Approximate values from a learned model for materials that may not exist.

According to ML-DFT (r2SCAN), Zr3Bi2 in P4/mbm has an ε_2 at 5 eV excluding the intraband (Drude) term of 12. At the ML-DFT (r2SCAN) level, Ba₃Be₃Cu₅Ir₃Au₂ in Pm shows an ε_2 at 5 eV excluding the intraband (Drude) term of 5.2.